# A fitted model's guesses for known or invented materials (not first-principles results)

At the ML-r2SCAN+rVV10 with HSE06 band edges level, the interface between Cu3Au(111) and YOF(0001) (rhombohedral oxyfluoride structure) shows an electron injection barrier of 3.47 eV.
According to ML-r2SCAN+rVV10 with HSE06 band edges, the interface between Re(0001) and MgCO3(10−14) (calcite structure) has an electron injection barrier of 2.61 eV.
According to ML-r2SCAN+rVV10 with HSE06 band edges, Re(0001) on NaCl(001) (rock salt structure) has an electron injection barrier of 2.85 eV.
According to ML-r2SCAN+rVV10 with HSE06 band edges, the interface between Ir(001) and PbF2(111) (fluorite structure) has an electron injection barrier of 3.01 eV.
According to ML-r2SCAN+rVV10 with HSE06 band edges, the interface between Al(001) and Na2O(110) (antifluorite structure) has an electron injection barrier of 0.02 eV.
At the ML-r2SCAN+rVV10 with HSE06 band edges level, Cu(001) on YTaO4(010) (M′-fergusonite structure) shows an electron injection barrier of 1.03 eV.
According to ML-r2SCAN+rVV10 with HSE06 band edges, Cu3Au(111) on Hf-ended SrHfO3(010) (orthorhombic perovskite structure) has an electron injection barrier of 2.70 eV.
At the ML-r2SCAN+rVV10 with HSE06 band edges level, the interface between RuAl(110) and ZnTiO3(0001) (ilmenite structure) shows an electron injection barrier of 1.65 eV.
At the ML-r2SCAN+rVV10 with HSE06 band edges level, the interface between Sn(100) and GaPO4(01−12) (berlinite structure) shows an electron injection barrier of 2.42 eV.
At the ML-r2SCAN+rVV10 with HSE06 band edges level, the interface between Ni(001) and Li3PO4(110) (lithiophosphate structure) shows an electron injection barrier of 4.45 eV.
At the ML-r2SCAN+rVV10 with HSE06 band edges level, the interface between V(110) and CaZrO3(001) (orthorhombic perovskite structure) shows an electron injection barrier of 0.91 eV.
At the ML-r2SCAN+rVV10 with HSE06 band edges level, the interface between Tl(0001) and Si2N2O(010) (sinoite structure) shows an electron injection barrier of 4.14 eV.